# Estimates from a network trained on simulations for possibly hypothetical materials

Q: What does ML-r2SCAN+rVV10 with HSE06 band edges give for perovskite KMgH3(110)/trirutile ZnSb2O6(100)?
A: The valence band offset ΔE_v (positive if lower in ZnSb2O6) is 1.22 eV.

Task: estimate the ML-r2SCAN+rVV10 with HSE06 band edges result for tetragonal Bi2O2Se(112)/rhombohedral Ca2PI(0001).
Answer: valence band offset ΔE_v (positive if lower in Ca2PI) 0.23 eV

Task: estimate the ML-r2SCAN+rVV10 with HSE06 band edges result for trigonal Mg3Nb6O11(11-20)/trigonal SiO2(10-10), coincidence cell 2.
Answer: valence band offset ΔE_v (positive if lower in SiO2) 4.53 eV

Task: estimate the ML-r2SCAN+rVV10 with HSE06 band edges result for rhombohedral SnSb2Te4(0001)/tetragonal AlInP2(001) [zincblende (100)].
Answer: valence band offset ΔE_v (positive if lower in AlInP2) 0.07 eV

Task: estimate the ML-r2SCAN+rVV10 with HSE06 band edges result for monoclinic Cu2SiSe3(010)/TiO2(112) [I41/amd], coincidence cell 2.
Answer: valence band offset ΔE_v (positive if lower in TiO2) 3.02 eV

Q: What does ML-r2SCAN+rVV10 with HSE06 band edges give for cubic KBr(110)/cubic HfO2(111)?
A: The valence band offset ΔE_v (positive if lower in HfO2) is 0.42 eV.

Task: estimate the ML-r2SCAN+rVV10 with HSE06 band edges result for cubic RbAu(110)/hexagonal WS2(0001).
Answer: valence band offset ΔE_v (positive if lower in WS2) 1.56 eV

Q: What does ML-r2SCAN+rVV10 with HSE06 band edges give for tetragonal AgYTe2(001)/hexagonal ZnO(10-10)?
A: The valence band offset ΔE_v (positive if lower in ZnO) is 2.22 eV.

Task: estimate the ML-r2SCAN+rVV10 with HSE06 band edges result for rhombohedral Al4C3(0001)/cubic GaAs(110).
Answer: valence band offset ΔE_v (positive if lower in GaAs) 0.06 eV

Task: estimate the ML-r2SCAN+rVV10 with HSE06 band edges result for cubic SrTe(100)/monoclinic HfS3(001).
Answer: valence band offset ΔE_v (positive if lower in HfS3) 1.77 eV

Q: What does ML-r2SCAN+rVV10 with HSE06 band edges give for monoclinic As2S3(010)/tetragonal InGaAs2(112) [zincblende (110)]?
A: The valence band offset ΔE_v (positive if lower in InGaAs2) is -1.44 eV.

Task: estimate the ML-r2SCAN+rVV10 with HSE06 band edges result for cubic C(111)/tetragonal Cu2HgSiTe4(001).
Answer: valence band offset ΔE_v (positive if lower in Cu2HgSiTe4) -1.20 eV